# A fitted model's guesses for possibly hypothetical materials (not simulated directly)

SnAlTa₆ (Pm3̄), (210) surface by ML-DFT (r2SCAN) => WF 4.19 eV